Predictions of a model fitted to DFT for materials that may not exist:

According to ML-r2SCAN+rVV10, RbAg2VS4 in Ama2 has an electron effective mass m* of 5.5 m_e. At the ML-r2SCAN+rVV10 level, Ag2B2TeS3 in C2 shows an electron effective mass m* of 0.38 m_e. According to ML-r2SCAN+rVV10, C5H7NO in P21/c has an electron effective mass m* of 4.0 m_e. At the ML-r2SCAN+rVV10 level, C9H7NO2 in P21 shows an electron effective mass m* of 6.0 m_e. According to ML-r2SCAN, NaSrP3O9 in P-1 has an electron effective mass m* of 0.53 m_e. According to ML-r2SCAN, Sr3Ca2Al2Ga4Fe4N12 in Pnna has an electron effective mass m* of 2.34 m_e. According to ML-r2SCAN+rVV10, C7H9BrClNO4 in P-1 has an electron effective mass m* of 6.4 m_e. At the ML-r2SCAN level, Ag2CaSnF8 in P4/m shows an electron effective mass m* of 0.57 m_e. At the ML-r2SCAN+rVV10 level, Sn10H6F2N4 in P-1 shows an electron effective mass m* of 0.47 m_e. According to ML-r2SCAN+rVV10, Ge3SeS5 in P31m has an electron effective mass m* of 0.39 m_e. At the ML-r2SCAN level, BiBO2S in P4mm shows an electron effective mass m* of 0.36 m_e. According to ML-r2SCAN+U, CrMoF7 in Cmcm has an electron effective mass m* of 3.9 m_e.